Approximate values from a learned model:

Q: What does ML-r2SCAN give for Ti2VAl2 in Amm2, orthorhombic?
A: The permittivity at 633 nm (ε1) is 3.0.